Estimates for ideal, clean interfaces

formula & method & remark & work of separation [J/m²] \\
\hline
hafnium(0001)/LaRh(111) & estimated r²SCAN+rVV10 & - & 3.15 \\
strontium peroxide (001)/wurtzite copper(I) iodide (10$\bar{1}$0) & estimated r²SCAN+rVV10 & - & 0.26 \\
Fm-3m Co2MnSi(111) on C2/c ZrMo2O8(20-1) & estimated r²SCAN+rVV10 & this method failed a lab check: work of separation & 1.91 \\
NdHg(100)/barium tungstate (001) & estimated r²SCAN+rVV10 & this method failed a lab check: work of separation & 1.21 \\
platinum silicide (011)/Ta$_{4}$AlC$_{3}$(0001) & estimated r²SCAN+rVV10 & - & 3.68 \\
Zr$_{2}$Ni(101)/Ta$_{5}$B$_{6}$(010) & estimated r²SCAN+rVV10 & - & 4.78 \\
Cmcm YSi(111) on Pnma LaInO3(100) & estimated r²SCAN+rVV10 & this method failed a lab check: work of separation & 1.95 \\
BaAg$_{5}$(0001)/titanium diboride (0001) & estimated r²SCAN+rVV10 & - & 3.32 \\
Ta$_{5}$N$_{6}$(0001)/aluminum arsenate (0001) & estimated r²SCAN+rVV10 & this method failed a lab check: work of separation & 4.2 \\
TiNb$_{3}$O$_{6}$(10$\bar{1}$1)/Gd$_{3}$NbO$_{7}$(100) & estimated r²SCAN+rVV10 & - & 2.41 \\
tetragonal barium titanate (110)/Bi$_{2}$TeO$_{5}$(100) & estimated r²SCAN+rVV10 & - & 0.51 \\
SrNbO$_{3}$(100)/Co$_{2}$MnSi(110) & estimated r²SCAN+rVV10 & - & 2.59 \\
Gd$_{3}$NbO$_{7}$(010)/strontium oxide (100) & estimated r²SCAN+rVV10 & - & 0.76 \\
Pm-3m ScAl3(100) on P6/mmm NbB2(0001) & estimated r²SCAN+rVV10 & - & 4.21 \\
LaPd$_{3}$(111)/trinickel diselenide (10$\bar{1}$1) & estimated r²SCAN+rVV10 & - & 1.64 \\
BaAg$_{5}$(11$\bar{2}$1)/4H silicon carbide (11$\bar{2}$0) & estimated r²SCAN+rVV10 & this method failed a lab check: work of separation & 1.81 \\
RbLaO$_{2}$(10$\bar{1}$4)/tungsten diselenide (0001) & estimated r²SCAN+rVV10 & - & 0.47 \\
actinium dihydride (111)/titanium diselenide (0001) & estimated r²SCAN+rVV10 & - & 1.54 \\
nickel germanide (001)/SrGa$_{4}$(103) & estimated r²SCAN+rVV10 & - & 1.76 \\
cobalt monoboride (110)/erbium oxyselenide (01$\bar{1}$1) & estimated r²SCAN+rVV10 & this method failed a lab check: work of separation & 1.66 \\
Cmcm Fe3Al2Si4(001) on P-3m1 PtS2(0001) & estimated r²SCAN+rVV10 & this method failed a lab check: work of separation & 1.9 \\
scandium aluminate (001)/potassium auride oxide (110) & estimated r²SCAN+rVV10 & - & 0.77 \\
tungsten monoboride (110) (α-MoB type) covered by titanium(0001) & estimated r²SCAN+rVV10 & this method has passed no lab check, and failed one on pairs that react & 5.14 \\
YIr$_{2}$(110)/NaScO$_{2}$(10$\bar{1}$4) & estimated r²SCAN+rVV10 & this method failed a lab check: work of separation & 1.14 \\
molybdenum disilicide (001)/ErMg(111) & estimated r²SCAN+rVV10 & - & 3.33 \\
copper(111)/praseodymium bromide (11$\bar{2}$0) & estimated r²SCAN+rVV10 & this method failed a lab check: work of separation & 0.36 \\
R32 Ni3S2(10-11) on P4/mmm TiAlN2(001) [rock salt (100)] & estimated r²SCAN+rVV10 & - & 2.24 \\
sodium bromide (110)/monoclinic gallium oxide (100) & estimated r²SCAN+rVV10 & - & 0.42 \\
titanium carbide (110) (rock salt type) covered by beryllium(0001) & estimated r²SCAN+rVV10 & this method has passed no lab check, and failed one on pairs that react & 4.54 \\
Hf$_{2}$Te(001)/c-BN(100) & estimated r²SCAN+rVV10 & this method failed a lab check: work of separation & 2.13 \\
Ti$_{9}$Se$_{2}$(010)/zirconium dihydride (101) & estimated r²SCAN+rVV10 & - & 2.07 \\
hafnium(0001)/indium monotelluride (111) & estimated r²SCAN+rVV10 & - & 2.3 \\